two-layer SnPS3 slab; ML-r²SCAN+rVV10 (remark: this method failed a lab check); interfacial work of separation 0.24 J/m²
bilayer AgSb2S4; ML-r²SCAN+rVV10 (remark: this method failed a lab check); interfacial work of separation 0.40 J/m²
two-layer FeTe2Se slab; ML-r²SCAN+rVV10 (remark: this method failed a lab check); interfacial work of separation 0.41 J/m²
bilayer MgBr2; ML-r²SCAN+rVV10 (remark: this method failed a lab check); interfacial work of separation 0.17 J/m²
two-layer NiSiTe slab; ML-r²SCAN+rVV10 (remark: this method failed a lab check); interfacial work of separation 0.43 J/m²
bilayer NbS2I2; ML-r²SCAN+rVV10 (remark: this method failed a lab check); interfacial work of separation 0.23 J/m²
two-layer SnAs2Se4 slab; ML-r²SCAN+rVV10 (remark: this method failed a lab check); interfacial work of separation 0.33 J/m²
two-layer TaPdTe4 slab; ML-r²SCAN+rVV10 (remark: this method failed a lab check); interfacial work of separation 0.37 J/m²
two-layer GeSeS slab; ML-r²SCAN+rVV10 (remark: this method failed a lab check); interfacial work of separation 0.25 J/m²
two-layer AlOBr slab; ML-r²SCAN+rVV10 (remark: this method failed a lab check); interfacial work of separation 0.22 J/m²
two-layer TiSiTe slab; ML-r²SCAN+rVV10 (remark: this method failed a lab check); interfacial work of separation 0.46 J/m²
two-layer PdTe slab; ML-r²SCAN+rVV10 (remark: this method failed a lab check); interfacial work of separation 0.76 J/m²
two-layer Ta2CS2 slab; ML-r²SCAN+rVV10 (remark: this method failed a lab check); interfacial work of separation 0.38 J/m²
two-layer Sr2Ga2Se5 slab; ML-r²SCAN+rVV10 (remark: this method failed a lab check); interfacial work of separation 0.28 J/m²
two-layer CaCl2O4 slab; ML-r²SCAN+rVV10 (remark: this method failed a lab check); interfacial work of separation 0.31 J/m²
two-layer IrNiTe4 slab; ML-r²SCAN+rVV10 (remark: this method failed a lab check); interfacial work of separation 0.75 J/m²
bilayer Hf3Te2; ML-r²SCAN+rVV10 (remark: this method failed a lab check); interfacial work of separation 0.46 J/m²
two-layer TiTeS slab; ML-r²SCAN+rVV10 (remark: this method failed a lab check); interfacial work of separation 0.32 J/m²
two-layer CuInAs2Se6 slab; ML-r²SCAN+rVV10 (remark: this method failed a lab check); interfacial work of separation 0.29 J/m²
bilayer Cu2WS4; ML-r²SCAN+rVV10 (remark: this method failed a lab check); interfacial work of separation 0.27 J/m²
two-layer TlGeTe3 slab; ML-r²SCAN+rVV10 (remark: this method failed a lab check); interfacial work of separation 0.32 J/m²
bilayer LuAsS4; ML-r²SCAN+rVV10 (remark: this method failed a lab check); interfacial work of separation 0.24 J/m²
two-layer AgC6N6H4O2 slab; ML-r²SCAN+rVV10 (remark: this method failed a lab check); interfacial work of separation 0.26 J/m²
bilayer In2Te5 (group 15); ML-r²SCAN+rVV10 (remark: this method failed a lab check); interfacial work of separation 0.28 J/m²
two-layer SrSeO3 slab; ML-r²SCAN+rVV10 (remark: this method failed a lab check); interfacial work of separation 0.32 J/m²
bilayer Ti2PS2; ML-r²SCAN+rVV10 (remark: this method failed a lab check); interfacial work of separation 0.37 J/m²
bilayer SnF4; ML-r²SCAN+rVV10 (remark: this method failed a lab check); interfacial work of separation 0.47 J/m²
two-layer LuCoTe4 slab; ML-r²SCAN+rVV10 (remark: this method failed a lab check); interfacial work of separation 0.42 J/m²
two-layer CuSe2I slab; ML-r²SCAN+rVV10 (remark: this method failed a lab check); interfacial work of separation 0.28 J/m²
two-layer AgC2P2H2S2Br slab; ML-r²SCAN+rVV10 (remark: this method failed a lab check); interfacial work of separation 0.26 J/m²
two-layer WSSe slab; ML-r²SCAN+rVV10 (remark: this method failed a lab check); interfacial work of separation 0.35 J/m²